These calculated values have been blurred a little, so none is exact.

With exchange and correlation described by approximate r²SCAN (Ansatz, on a learned potential's structure, grain ang: 15, mesh ang: 32, relaxed ang: 10), the E_seg per defect for a Σ5(310) grain boundary in Mo with P for its tight atom is -2.4 eV.
The ε(+1/0) − E_v for Ca_Al–F_O in α-Al2O3 (R-3c), according to approximate HSE06, is about 0.61 eV.
The table lists the approximate r²SCAN+rVV10 with HSE06 band edges electron barrier from the substrate into the film for the molybdenum trioxide (100)/AgLaOS (103) interface as about -2.10 eV.
Turning to Hf on Al's site next to a vacancy of O in rhombohedral LaAlO3 (R-3c), the approximate r2SCAN ε(+2/+1) − E_v amounts to 2.58 eV.
As for F_C–Ge_Si in 4H-SiC (P6_3mc), the metastable ε(+3/+2) − E_v with approximate HSE06 comes out at about 1.0 eV.
